Note: every value here is a machine-learned estimate of the named method's result; none was calculated or measured. Some random noise has been added.

The estimated r2SCAN functional places the interface segregation energy (lowest-energy interface site minus semiconductor bulk site) for In substituting for Ge at the interface that Ge(111) forms with Hf5Si3 (remark: an idealized interface) at about -0.9 eV.
Within the estimated r2SCAN approximation, the interfacial dopant segregation energy for interstitial Cr at the boundary between Ge(001) and a film of Er5Si3 (remark: an idealized interface) takes the value -3.21 eV.
System: interstitial Mn where PdSi meets Ge(001) (remark: an idealized interface); functional: estimated r2SCAN; segregation energy (dopant energy at the best interface site minus that inside the semiconductor): -1.83 eV.
For the segregation energy (final minus initial energy as the dopant leaves the semiconductor interior for the best interface site) of an interstitial S atom at the interface that Si(110) forms with NiB (relaxed from COD 9008947) (remark: an idealized interface), estimated r2SCAN yields about -3.9 eV.
Density functional theory with estimated r2SCAN puts the interface segregation energy for substitutional Mg on the Si site at the interface between TaGe2 and Si(110) (remark: an idealized interface) at -2.97 eV.
In this work, the energy of segregation (dopant at the optimal interface site minus dopant in the semiconductor) for substitutional Be located at the Ge(111)/TiGe2 boundary (remark: an idealized interface) at the estimated r2SCAN level is -0.5 eV.
Estimated r2SCAN | Ru2Si on SiGe(001) with Zn on a host lattice site at the interface (remark: an idealized interface) | segregation energy (minimum dopant energy over interface sites minus its energy within the semiconductor) | about -0.8 eV
In the estimated r2SCAN description of amorphous Al0.5Ca0.5O0.91N0.23 on Si3Ge(001) with S on a host lattice site at the interface (remark: an idealized interface; a learned potential made the glass), the interfacial segregation energy is about -1.2 eV.
We consider interstitial Pt at the boundary between Si(110) and a film of ScAl3 (remark: an idealized interface), for which the estimated r2SCAN solute segregation energy (energy with the dopant at its preferred interface site less that with it in the semiconductor) is -2.3 eV.
